Please note that all values here are machine-learned estimates of the indicated method's results, not actual calculations or measurements. Some random noise has been added.

This section concerns a defect pair in bulk 2H-WS2 with an interstitial Ta atom next to an extra W atom between lattice sites, whose complex binding energy (sum of the two neutral formation energies minus that of the neutral pair) in ML-HSE06 is 1.2 eV.
At the ML-r2SCAN level, the segregation energy for N on a host lattice site at the boundary between Ge(001) and a film of Hf5Si3 (remark: an idealized interface) is -4.5 eV.
What does ML-HSE06 give for the pair binding energy of a single Re atom replacing Al and an interstitial Ti atom on neighbouring sites in rhombohedral LaAlO3 (remark: all defects neutral)? about 1.96 eV.
We report the ML-HSE06 pairing energy (isolated neutral defects minus neutral pair, positive if bound) for a defect pair in InP with the Te-on-P substitution next to the Cd-on-In substitution as 1.6 eV.
In ML-HSE06, the total association energy (energy released when the vacancy and all dopants come together, all species neutral) associated with a monovacancy with three Bi and one Mg substituted in its first shell in germanium is 6.4 eV.
The value we adopt for the ML-HSE06 total cluster binding energy of a vacancy decorated with two Sn and two Te on adjacent substitutional sites in Ge (Fd-3m) (remark: all defects neutral) is 5.7 eV.
